Properties predicted by machine learning for known or invented materials

the HgxMg1−xS (x = 0.1875)/InxAl1−xAs (x = 0.5) heterojunction grown on GaAs0.5P0.5(001) was studied in ML-HSE06 with spin–orbit coupling (remark: this method failed a lab check), where its conduction band lineup (second layer measured from the first layer) equals 0.14 eV.
Within ML-HSE06 with spin–orbit coupling, the In0.625Al0.1875Ga0.1875As/InxAl1−xAs (x = 0.4375) heterojunction grown on InP(001) (remark: this method failed a lab check) is found to have a conduction band lineup (second layer measured from the first layer) of 0.47 eV.
Within ML-HSE06 with spin–orbit coupling, the ZnxMg1−xSe (x = 0.75)/InAs1−xPx (x = 0.75) heterojunction grown on GaSb(110) (remark: this method failed a lab check) is found to have a conduction band lineup (second layer measured from the first layer) of -0.38 eV.
the InxGa1−xAs (x = 0.5625)/InP heterojunction grown on GaAs(001) was studied in ML-HSE06 with spin–orbit coupling (remark: this method failed a lab check), where its conduction band lineup (second layer measured from the first layer) equals 0.26 eV.
the In0.1875Al0.125Ga0.6875As0.75P0.25/In0.5Ga0.5As0.75P0.25 heterojunction grown on Zn0.625Cd0.375Se(001) was studied in ML-HSE06 with spin–orbit coupling (remark: this method failed a lab check), where its conduction band lineup (second layer measured from the first layer) equals -0.24 eV.
the AlAs1−xPx (x = 0.0625)/InP heterojunction grown on In0.5Ga0.5P(001) was studied in ML-HSE06 with spin–orbit coupling (remark: this method failed a lab check), where its conduction band lineup (second layer measured from the first layer) equals -0.27 eV.
the HgxCd1−xS (x = 0.0625)/In0.5625Ga0.4375As0.9375P0.0625 heterojunction grown on InP(001) was studied in ML-HSE06 with spin–orbit coupling (remark: this method failed a lab check), where its conduction band lineup (second layer measured from the first layer) equals -0.02 eV.
the AlAs1−xSbx (x = 0.25)/ZnS1−xSex (x = 0.875) heterojunction grown on InP(001) was studied in ML-HSE06 with spin–orbit coupling (remark: this method failed a lab check), where its conduction band lineup (second layer measured from the first layer) equals -0.28 eV.
Within ML-HSE06 with spin–orbit coupling, the AlP1−xSbx (x = 0.625)/InP heterojunction grown on In0.25Ga0.75As(001) (remark: this method failed a lab check) is found to have a conduction band lineup (second layer measured from the first layer) of -0.35 eV.
Within ML-HSE06 with spin–orbit coupling, the Ge1−xSnx (x = 0.125)/Ga0.0625Ge0.84375Sn0.09375 heterojunction grown on Si0.59Ge0.41(001) (remark: this method failed a lab check) is found to have a conduction band lineup (second layer measured from the first layer) of 0.04 eV.
the In0.5Ga0.5As0.9375Sb0.0625/In0.1875Al0.8125As0.625Sb0.375 heterojunction grown on InAs(001) was studied in ML-HSE06 with spin–orbit coupling (remark: this method failed a lab check), where its conduction band lineup (second layer measured from the first layer) equals 1.04 eV.
Within ML-HSE06 with spin–orbit coupling, the Ge/Hg0.25Zn0.75S0.5Te0.5 heterojunction grown on GaAs(110) (remark: this method failed a lab check) is found to have a conduction band lineup (second layer measured from the first layer) of 0.03 eV.
Within ML-HSE06 with spin–orbit coupling, the InxGa1−xAs (x = 0.5625)/In0.1875Al0.1875Ga0.625As heterojunction grown on In0.5Ga0.5P(001) (remark: this method failed a lab check) is found to have a conduction band lineup (second layer measured from the first layer) of 0.40 eV.
the InxGa1−xAs (x = 0.1875)/In0.4375Ga0.5625As0.4375P0.5625 heterojunction grown on Al0.75Ga0.25As(001) was studied in ML-HSE06 with spin–orbit coupling (remark: this method failed a lab check), where its conduction band lineup (second layer measured from the first layer) equals 0.16 eV.
Within ML-HSE06 with spin–orbit coupling, In0.25Al0.75N/Mg0.375Zn0.625O on GaN(0001) (remark: this method failed a lab check) is found to have a conduction band lineup (second layer measured from the first layer) of 0.07 eV.
Within ML-HSE06 with spin–orbit coupling, the In0.5625Al0.4375As0.3125Sb0.6875/AlxGa1−xAs (x = 0.875) heterojunction grown on InP(001) (remark: this method failed a lab check) is found to have a conduction band lineup (second layer measured from the first layer) of -0.11 eV.
Within ML-HSE06 with spin–orbit coupling, AlAs0.75Sb0.25/In0.5Al0.5As0.0625P0.9375 on InP(001) (remark: this method failed a lab check) is found to have a conduction band lineup (second layer measured from the first layer) of -0.08 eV.
Within ML-HSE06 with spin–orbit coupling, the InxGa1−xAs (x = 0.375)/AlP1−xSbx (x = 0.0625) heterojunction grown on GaAs(001) (remark: this method failed a lab check) is found to have a conduction band lineup (second layer measured from the first layer) of 0.04 eV.
Within ML-HSE06 with spin–orbit coupling, the InxGa1−xSb (x = 0.25)/ZnSe heterojunction grown on In0.25Al0.75Sb(001) (remark: this method failed a lab check) is found to have a conduction band lineup (second layer measured from the first layer) of -0.20 eV.
Al0.4375Ga0.5625N/In0.125Al0.875N on Al0.1875Ga0.8125N(0001) was studied in ML-HSE06 with spin–orbit coupling (remark: this method failed a lab check), where its conduction band lineup (second layer measured from the first layer) equals 0.11 eV.
Within ML-HSE06 with spin–orbit coupling, the GaAs1−xPx (x = 0.5625)/Al0.25Ga0.75P0.1875Sb0.8125 heterojunction grown on In0.25Ga0.75As(110) (remark: this method failed a lab check) is found to have a conduction band lineup (second layer measured from the first layer) of 0.19 eV.
the CdSe1−xTex (x = 0.1875)/AlAs heterojunction grown on GaSb(001) was studied in ML-HSE06 with spin–orbit coupling (remark: this method failed a lab check), where its conduction band lineup (second layer measured from the first layer) equals 0.60 eV.
Within ML-HSE06 with spin–orbit coupling, In0.4375Ga0.5625As0.25P0.75/In0.75Al0.25As0.75Sb0.25 on InAs(001) (remark: this method failed a lab check) is found to have a conduction band lineup (second layer measured from the first layer) of -0.01 eV.
Within ML-HSE06 with spin–orbit coupling, GaAs/In0.3125Al0.6875P on ZnSe(110) (remark: this method failed a lab check) is found to have a conduction band lineup (second layer measured from the first layer) of 0.03 eV.